Rough figures, taken from calculations and perturbed at random.

Applied to Ga_Al–N_i in AlN (aluminum nitride), approximate r2SCAN meta-GGA gives the binding energy of the complex (positive if bound) for (Ga_Al–N_i)[+1] from Ga_Al[0] + N_i[+1] as about 0.4 eV.
For migration of the Mg_Nb–V_Nb pair in Nb (niobium), the E_mig for 3D diffusion expected from approximate r2SCAN meta-GGA is 0.08 eV.
What does approximate r²SCAN+rVV10 give for the ideal work of separation of a wurtzite-stannite Cu2MgSiS4(010)/titanium dioxide (100) (P42/mnm) stack? 0.0 J m-2.
Q: What is the approximate HSE06 hybrid DFT transition level ε(0/−1) measured from the VBM for Si_Hf–Y_Hf in o-hafnium oxide (#29)? A: 0.96 eV.
The predicted electron barrier from InS into YCuS2 for Pnma YCuS2(001) on Pnnm InS(010), using approximate r²SCAN+rVV10 with HSE06 band edges, is about 0.26 eV.
With exchange and correlation described by approximate HSE06 hybrid DFT, the highest transition state energy for dopant hopping for migration of the N_Si–V_Si pair in 3C-silicon carbide (q = +1, unpaired electrons: 2) (remark: In r2SCAN a form with the empty site further from the guest, or the host further rearranged, lies up to 0.4 eV below the lowest compact form; In r2SCAN the search met a form with two or more host atoms on other elements' sites, 6.0 eV under the path's top; The r2SCAN search in 128 sites also met a path whose top is at only about 4.5 eV) is about 5.3 eV.
In the approximate r²SCAN+rVV10 description of a cubic cobalt monosilicide (111)/tetragonal cobalt distannide (100) stack, the ideal work of separation is about 2.65 J m-2.
Q: What is the approximate HSE06 hybrid DFT highest transition state energy for dopant hopping for S migration by the vacancy mechanism in ZnSe (F-43m, zinc-blende, on Se's site, paired with a vacancy of Se, charge +2)? A: 2.40 eV.
Within approximate HSE06 hybrid DFT, the metastable transition level ε(+1/0) measured down from the CBM for C on O's site next to In on Hf's site in monoclinic HfO2 (P21/c) comes to about 2.57 eV.
Property: free energy of solute segregation to grain boundaries; system: Na in Ag at 500 K; approximate r2SCAN meta-GGA value: -0.29 eV.
Method: approximate HSE06 hybrid DFT; property: binding energy of the complex (positive if bound) for (W_Hf–O_i)[−1] from W_Hf[+1] + O_i[−2]; structure: W_Hf–O_i in monoclinic hafnium oxide; value: about 0.8 eV.
The approximate HSE06 hybrid DFT value of the transition level ε(+1/0) measured from the VBM for Be_Ga–Be_Ga in β-gallium oxide (remark: the host may rearrange around Be_Ga–Be_Ga(+1)) is about 1.37 eV.
What does approximate r2SCAN meta-GGA give for the free energy of solute segregation to grain boundaries of the Rh(Y) alloy at 850 K? about -0.96 eV.
